Estimates, from a fitted model

# ML-estimated band-gap energy [eV]; ML-estimated formation energy [eV/atom]; ML-estimated atomic volume Ω [Å³]; ML-estimated rigidity modulus [GPa]; ML-estimated thermal conductivity [W/(cm K)]
As₂S₂.₄Te₀.₆ is 1.78, -0.15, 24.8, 12.2, 0.0114
B₀.₉₈Ga₀.₀₂N is 5.89, -1.31, 7.52, 218, 1.30
Zn₂GeSnP₄ is 1.83, -0.29, 21.3, 45.7, 0.105
AgTb₅Se₈ is 1.73, -1.86, 24.6, 29.5, 0.0113
AgTl₅Ti₆S₂₇ is 1.20, -0.78, 22.6, 14.8, 0.0088
Ba₂SmIn₀.₉₇Ga₀.₀₃Se₅ is 2.23, -1.83, 29.8, 22.2, 0.0069
HfSe₁.₉₈S₀.₀₂ is 1.22, -1.48, 24.9, 24.3, 0.0496
WO₂.₆F₀.₄ is 3.41, -2.27, 13.08, 69, 0.055
InP0.94Nd0.06 is 1.26, -0.38, 25.4, 30.8, 0.096
Cs8Ce2Cl18O53 is 3.92, -0.67, 17.83, 6.7, 0.0120
Al₀.₇₈In₁.₂₂Se₃ is 2.27, -0.85, 27.1, 16.8, 0.0090
Y₂Te₀.₁₅S₀.₈₅O₂ is 3.85, -3.59, 16.78, 62, 0.052
PbCrS₄ is 0.97, -0.53, 21.1, 21.9, 0.0165
Cs₀.₉K₀.₁LuW₂O₈ is 4.10, -2.69, 14.18, 35.6, 0.0219
AgCeBaS₃ is 2.10, -1.91, 25.4, 26.2, 0.0092
Dy1.96Er0.04Os2O7 is 0.40, -2.43, 12.08, 82, 0.0335
Cu₃Cd₃Ag₂Ge₂S₁₁ is 1.93, -0.47, 21.1, 22.9, 0.0093
SnHgAg₂Se₃S is 0.99, -0.27, 26.3, 12.2, 0.00369
Be₀.₁₄Sr₀.₈₆O is 5.32, -3.05, 15.70, 56, 0.0292
Sr2ScAlTe5 is 1.36, -1.42, 31.9, 18.1, 0.0079
Sr₀.₂Ge₀.₈Se₀.₁S₀.₉ is 1.76, -0.73, 23.1, 21.8, 0.0071
Cr₀.₈₅P₀.₁₅FeBi₂O₆ is 2.10, -1.68, 12.56, 49.3, 0.0195
Li₂RbAs (Pmmn) is 1.44, -0.65, 24.8, 13.9, 0.0241
Al₀.₅Ga₁.₅Se₃ is 2.48, -0.92, 24.6, 22.3, 0.0121